Machine-learning estimates, not calculations

compound	space group	case	method	remark	result
alpha-alumina	R-3c	W_Al–Sn_Al center	ML-predicted HSE	shallow levels aren't counted	(0/-1) level's depth below the conduction band minimum 2.33 eV
α-quartz silica	-	O_i–Cu_i center	ML-predicted HSE	-	E_bind (neutral defects, energy released on pairing) 4.77 eV
monoclinic HZO	Pc	V_O–W_Hf center, chemically ordered alloy	ML-predicted HSE	-	E_bind (W_Hf^{+2} + V_O^{+2} -> (W_Hf–V_O)^{+4}, energy released on pairing) -0.09 eV
orthorhombic disilicon dinitride oxide	Cmc21	Ca_Si–Al_Si center	ML-HSE	-	E_bind (neutral defects, energy released on pairing) 1.15 eV
4H-SiC	P63mc	As on Si's site next to Pd on Si's site	ML-predicted HSE	-	E_bind (As_Si^{+1} + Pd_Si^{-2} -> (As_Si–Pd_Si)^{-1}, energy released on pairing) 0.82 eV
cubic gallium arsenide	-	Mn_Ga–C_As center	ML-predicted HSE	-	E_bind (C_As^{-1} + Mn_Ga^{+1} -> (C_As–Mn_Ga)^{0}, energy released on pairing) 0.35 eV
hexagonal gallium nitride	P63mc	interstitial Mn diffusion, wurtzite, q=+3	estimated r²SCAN	-	migration barrier 1.33 eV
2H-molybdenum disulfide	-	Re_Mo–F_S center	surrogate HSE	-	E_bind (F_S^{0} + Re_Mo^{+1} -> (F_S–Re_Mo)^{+1}, energy released on pairing) -0.08 eV
monoclinic hafnium oxide	P21/c	Na_Hf–Al_Hf center	ML-estimated HSE	-	E_bind (neutral defects, energy released on pairing) 1.46 eV
cubic gallium phosphide	-	H_i–Cu_i center	ML-predicted HSE	shallow levels aren't counted	(+2/0) level's depth below the conduction band minimum 1.61 eV
β-Ga2O3	C2/m	W on Ga's site next to interstitial O	ML-predicted HSE	-	E_bind (W_Ga^{+3} + O_i^{0} -> (W_Ga–O_i)^{+3}, energy released on pairing) 0.22 eV
diamond cubic silicon	Fd-3m	Si_i–Na_i center	ML-predicted HSE	-	E_bind (Na_i^{+1} + Si_i^{+2} -> (Na_i–Si_i)^{+3}, energy released on pairing) -0.43 eV
zinc-blende ZnS	F-43m	Sn on Zn's site next to interstitial C	ML-HSE	-	E_bind (Sn_Zn^{0} + C_i^{0} -> (Sn_Zn–C_i)^{0}, energy released on pairing) 1.64 eV
wurtzite AlN	P63mc	C on N's site next to Mn on Al's site	ML-predicted HSE	-	E_bind (C_N^{-1} + Mn_Al^{0} -> (C_N–Mn_Al)^{-1}, energy released on pairing) 0.71 eV
bixbyite indium oxide	Ia-3	La_In–As_In center	ML-predicted HSE	-	E_bind (Fermi energy at the conduction band edge, energy released on pairing) 0.4 eV
cassiterite (tin dioxide)	-	Ta_Sn–Si_Sn center	estimated HSE	-	E_bind (Si_Sn^{0} + Ta_Sn^{+1} -> (Si_Sn–Ta_Sn)^{+1}, energy released on pairing) 0.21 eV